These calculated values have been blurred a little, so none is exact

When the Fe_Ga-V_Ga complex in alpha-GaN is calculated with approximate HSE06, the transition level above valence band (0/-1) is 0.94 eV. When Cl on C's site next to interstitial O in 4H-SiC [P63mc] is calculated with approximate HSE06, the binding energy (positive if they attract) (Cl_C(+1) + O_i(-2) → Cl_C–O_i(-1)) is 2.54 eV. We ran approximate HSE06 on F on O's site next to Mg on Hf's site in HfO2 [Pca21] (remark: the host may rearrange around F_O–Mg_Hf(+2); a lower state of F_O–Mg_Hf(+2) may be missing; the host may rearrange around F_O–Mg_Hf(+1)) and found that its transition level below conduction band (+2/+1) is 5.38 eV. We ran approximate HSE06 on the C_Al-Hᵢ complex in α-Al₂O₃ [R-3c, rhombohedral] and found that its binding energy (positive if they attract) (C_Al(-1) + H_i(+1) → C_Al–H_i(0)) is 4.09 eV. We ran approximate r2SCAN on diffusion of interstitial nickel in ZrO₂ [P2₁/c, monoclinic] (monoclinic, charge state 0) and found that its migration barrier (within the (1 0 0) plane) is 2 eV. We ran approximate HSE06 on the Zn_Al-V_N complex in wurtzite AlN [P6₃mc, hexagonal] and found that its transition level above valence band (0/-1) is 4.92 eV. We ran approximate HSE06 on diffusion of interstitial silicon in BN [P6₃/mmc, hexagonal] (hexagonal, charge state +2) and found that its migration barrier (within the (0 0 1) plane) is 0.69 eV. When the Zr_La-Oᵢ complex in hexagonal La₂O₃ is calculated with approximate HSE06 (remark: the host may rearrange around O_i(+2)), the binding energy (positive if they attract) (Fermi level at the host's own trapped hole's level) is -0.41 eV. We ran approximate HSE06 on the Au_Si-Liᵢ complex in diamond cubic Si [Fd-3m, cubic] and found that its transition level above valence band (+1/0) is 0.83 eV. We ran approximate HSE06 on B on Si's site next to P on Si's site in alpha-quartz SiO2 [P3221] and found that its binding energy (positive if they attract) (B_Si(0) + P_Si(+1) → B_Si–P_Si(+1)) is 0.3 eV. We ran approximate HSE06 on the Ga_Hf-Ga_Hf complex in ZrHfO₄ [Pc, monoclinic] (long-range-ordered alloy) (remark: some electrons of Ga_Hf–Ga_Hf(-4) may be the host's own; some electrons of Ga_Hf(-3) may be the host's own; the host may rearrange around Ga_Hf(-3)) and found that its binding energy (positive if they attract) (Ga_Hf(-3) + Ga_Hf(-1) → Ga_Hf–Ga_Hf(-4)) is -0.06 eV. When diffusion of interstitial antimony in BAs [F-43m, cubic] (zinc-blende, charge state +1) is calculated with approximate r2SCAN, the migration barrier (in all three dimensions) is 2.99 eV.